Estimates, from a fitted model

Columns: ML-estimated band gap [electron volts]; ML-estimated thermal expansion coefficient α [10⁻⁶ K⁻¹]; ML-estimated bulk modulus B [GPa]; ML-estimated Debye temperature [kelvins]; ML-estimated ΔH_f [eV/atom]
Si0.4Ge0.6O2 is 6.32 8.4 48.4 440 -2.42
Mn0.05Cd0.95Al4As4S is 2.04 4.8 71 320 -0.64
AgGa0.59In0.41Se2 is 1.55 6.2 48.3 190 -0.49
monoclinic CdTc2O8 (P2_1/c, no. 14) is 3.25 22.3 22.9 230 -1.40
PbS2 is 1.08 15.9 56 210 -0.36
Eu0.26Mn0.74Se is 2.13 11.3 41.3 210 -1.19
YCa2FeO5 is 2.16 10.9 125 490 -3.04
Pb0.4Ca0.3Sr0.3Mo0.4W0.6O4 is 3.62 13.0 77 290 -2.37
In0.1Ga0.9As0.07P0.93 is 2.17 5.3 83 410 -0.49
PrTa0.1Sb0.9O4 is 3.86 7.4 141 420 -2.74
BAgP2N2 is 2.44 10.0 70 400 -0.23
LaTa3CoWO13 is 2.58 6.8 147 400 -2.83
FeLiTe2 is 0.34 20.4 29.0 190 -0.51
Gd2ZnSiO6 is 6.03 8.7 160 450 -3.30
SmGdSe3 is 1.43 12.6 69 230 -2.11
ErNbS4 is 1.72 10.2 76 280 -1.56